Estimates, from a fitted model

# ML-estimated enthalpy of formation from the elements [eV per atom]; ML-estimated volume per atom [Å^3]
U₁.₂₂Ti₁.₇₈O₆ -3.48, 12.5
Th5Al3 -0.36, 28
Pu₅Sn₃ -0.65, 27
cubic UOs (Pm3̄m) -0.23, 19.2
Np₃S₄ -1.94, 22
BaCl₆UO₇ -1.43, 21
ThPt₃ -1.05, 18.4
strontium plutonate -3.45, 15.5
K₆Ac₂Pd₃Br₁₈Cl₆ -1.46, 32
ThHg4 -0.30, 24
Th₀.₉₄Zr₀.₀₆Cl₃.₂₃ -2.39, 28
ThS4 -1.47, 24
Th2O5 -3.92, 14.2
TmPu (Pm-3m) -0.12, 28
UAlO₄ -3.48, 12.0
RbPuCs₂Cl₆ -2.37, 37
PuCaO₃ -3.47, 14.3
ThSb₂.₆In₀.₄ -0.71, 28
LiUO₃ -3.18, 12.6
Cs₂PuLiF₆ -3.51, 18.0
UTeO₆ -2.21, 14.8
K₂LiPuCl₆ -2.32, 27
Hf₀.₉₈₁La₀.₆₈Np₁.₃₂ -0.04, 26